Estimated by a model fitted to DFT

ML-r2SCAN+rVV10 gives lead(111) on top of titanium disilicide (111) (C54 type) (remark: this method has passed no lab check, and failed one on pairs that react) a work of separation of 0.97 J/m².
ML-r2SCAN+rVV10 gives Ccce AuSn4(010) on Pm-3m ZrRh3(111) a work of separation of 2.9 J/m².